* OS [C2]: ML-HSE06 hybrid DFT ε_∞ 3.20
* β-Al1.5In0.5O3/β-Ga2O3, strained to β-AlGaO3 (−201): an ML model of a dielectric-dependent hybrid+SOC (remark: this method failed a lab check) conduction-band offset (β-Ga2O3 minus β-Al1.5In0.5O3) -0.93 eV
* film of cubic La2Hf2O7(110) on tetragonal HfO2(100): ML-r2SCAN+rVV10 with HSE06 band edges valence-band offset (La2Hf2O7 minus HfO2) -0.10 eV
* LiNi3Zn2(0001) [P-3m1]: ML-r2SCAN meta-GGA vacuum work function 3.49 eV
* MgGa2TeO6 [C2/c], T = 300 K: ML-r2SCAN meta-GGA κ_L (isotopically pure) 7.6 W/(m·K)
* non-crystalline Si0.59Ta0.41O1.8N0.27: ML-r2SCAN+rVV10 (remark: a learned potential made the glass) Young modulus 85 GPa
* discandium trisulfide [P4/mmm], Sc_S defect, growth conditions giving the lowest defect formation energy: ML-r2SCAN+rVV10 with HSE06 band edges (remark: further charges may be stable) formation energy with the Fermi level at midgap 0.83 eV
* GeS2 [I-42d], (001) surface, from the bulk band edges: ML-r2SCAN meta-GGA VBM depth below vacuum 6.85 eV
* AlGeCN(11-20) [P3m1]: ML-r2SCAN meta-GGA VBM depth below vacuum 5.37 eV
* amorphous H39Si29C24O8 at 2.432 g/cm³: ML-r2SCAN meta-GGA (remark: a learned potential made the glass) DC dielectric constant 6.99
* amorphous Li88N12 oxide: ML-r2SCAN with HSE06's shift (remark: a learned potential made the glass; this method failed a lab check) estimated E_Tauc 4.02 eV
* YNi4As2 [P42/mnm]: ML-r2SCAN meta-GGA average linear thermal expansion coefficient at 300 K 12.4 ×10⁻⁶ K⁻¹
* Hf2Ga3 on a BeTe(110) substrate: ML-r2SCAN with HSE06 band edges (remark: this method failed a lab check) φ_Bn 1.71 eV
* Ru(0001) bonded to Ti-terminated PbTiO3(100): ML-r2SCAN+rVV10 with HSE06 band edges φ_Bn 0.77 eV
* amorphous Al33.2Hf6.8O53.4N6.6: ML-r2SCAN meta-GGA (remark: a learned potential made the glass) DC dielectric constant 10.7
* La5Nb6Cr5 [Cmmm]: ML-r2SCAN meta-GGA free-carrier plasma frequency 2.34 eV